# Approximate values from a learned model for materials that may not exist (not calculations)

ML-r2SCAN shifted to the HSE06 gap run on KBe2AlF8 (potassium beryllium aluminum fluoride) (space group R-3m) finished: predicted onset above band gap = 0.41 eV
ML-r2SCAN+rVV10 shifted to the HSE06 gap run on F12H10ClSe3O4 (space group P1) finished: predicted onset above band gap = 0.05 eV
ML-r2SCAN+rVV10 shifted to the HSE06 gap run on C14H8Cl2As4 (space group P2_1/c) finished: predicted onset above band gap = 0.09 eV
ML-r2SCAN+rVV10 shifted to the HSE06 gap run on C14H13ClN2NiS (space group P-1) finished: predicted onset above band gap = 0.06 eV